Values estimated by a neural network for known or invented materials

NaGaSe2 (I4/mcm, tetragonal) by ML-r2SCAN meta-GGA => electronic permittivity by r2SCAN 5.9
SiTeSe (P4_32_12, tetragonal) by ML-r²SCANh => electronic permittivity 5.6
LuCF2 (Immm, orthorhombic) by ML-r²SCANh => electronic permittivity 2.9
C16H6O8Pb2 (C2/m, monoclinic) by ML-HSE06 hybrid DFT => electronic permittivity 3.6
LuSc2Tl9S9 (P2_1/m, monoclinic) by ML-HSE06, on the structure from r²SCAN+rVV10 => electronic permittivity in HSE06 8
Cr2(TeO3)3 (P6_3/m, hexagonal) by ML-r2SCAN meta-GGA => electronic permittivity by r2SCAN 4.1
SrCuO2 (Cmcm) by ML-HSE06, on the structure from r²SCAN+U => electronic permittivity 4.1
Ag5GaSe4 (I-42d, tetragonal) by ML-r2SCAN meta-GGA => electronic permittivity 10
Mg2CdS3 (P1, triclinic) by ML-r2SCAN meta-GGA => electronic permittivity 4.3
ZnMnIn4O8 (F-43m, cubic) by ML-r²SCAN+U and HSE06 => electronic permittivity 3.9
LuGa2O4 (Pm, monoclinic) by ML-HSE06 hybrid DFT => electronic permittivity 4.1
WO(CrO4)2 (P2_1/c, monoclinic) by ML-HSE06 hybrid DFT => electronic permittivity 3.9
CeWSeO4 (P41212) by ML-r2SCAN meta-GGA => electronic permittivity by r2SCAN 8
zinc bichromate (ZnCr2O7) (P2_1, monoclinic) by ML-HSE06 hybrid DFT => electronic permittivity 3.2
PrBi2S4Cl (P4/mmm, tetragonal) by ML-r2SCAN meta-GGA => electronic permittivity 9
AgBiHfSe4 (Cm, monoclinic) by ML-HSE06 hybrid DFT => electronic permittivity 10
C9H5AsS2 (P2_1/c, monoclinic) by ML-r²SCAN and r²SCAN+rVV10 => electronic permittivity 3.8
VCdPO6 (P1, triclinic) by ML-r2SCAN meta-GGA => electronic permittivity by r2SCAN 4.0
C8H14F3PS (P-1) by ML-r2SCAN meta-GGA => electronic permittivity by r2SCAN 2.5
V2OF4 (C2/c, monoclinic) by ML-HSE06 hybrid DFT => electronic permittivity 3.1
Ni3(ScO3)2 (Pnnm, orthorhombic) by ML-HSE06, on the structure from r²SCAN+U => electronic permittivity in HSE06 4.3
ScInS2 (C2/c, monoclinic) by ML-r2SCAN meta-GGA => electronic permittivity by r2SCAN 10
Ti2Se9 (P-1, triclinic) by ML-r²SCAN and r²SCAN+rVV10 => electronic permittivity 9
strontium pentafluoroaluminate (SrAlF5) (Pbcm, orthorhombic) by ML-r2SCAN meta-GGA => electronic permittivity by r2SCAN 2.1
Cs5Te2Se (Amm2, orthorhombic) by ML-HSEsol => electronic permittivity 3.8
ZrTiCrBiMoO9 (Pc, monoclinic) by ML-PBEsol+U => electronic permittivity 7.6
Sr7Nb4MoO20 (P3m1, trigonal) by ML-r2SCAN meta-GGA => electronic permittivity by r2SCAN 4.3
Ta4Nb3V6Sn2O30 (P-1, triclinic) by ML-r²SCAN+U and HSE06 => electronic permittivity 5.7
La3Sc3V3Ga6O25 (Pmc2_1, orthorhombic) by ML-HSE06 hybrid DFT => electronic permittivity 4.6
gallium germanium telluride (GaGeTe) (P3m1, trigonal) by ML-r2SCAN meta-GGA => electronic permittivity by r2SCAN 11
Li2AlBS4 (I-4, tetragonal) by ML-HSE06 hybrid DFT => electronic permittivity 4.4
Ba3La2Sb4 (P63/mmc) by ML-r2SCAN meta-GGA => electronic permittivity 12